Predictions of a model fitted to DFT for materials that may not exist.

crystal; space group; method; ionic part of the relative permittivity
BeInON; Pmc2_1, no. 26; ML-r2SCAN meta-GGA; 6.9
CaSiTe3; Cc, no. 9; ML-r2SCAN and r2SCAN+rVV10; 4.34